tetragonal AlOPb₂Sr (No. 123) | ML-r2SCAN+rVV10 | plasma frequency ω_p: 4.87 eV